Output of a DFT surrogate for real and hypothetical materials.

Within ML-r2SCAN+rVV10, HfTiTe (P4/nmm) is found to have a highest plasma frequency ω<sub>p</sub> in any direction of 3.09 eV.
UNb4Al3Ru5 (P1) was studied in ML-r²SCAN, where its resistivity–mean free path product along the best axis equals 37.5 ×10⁻¹⁶ Ω m².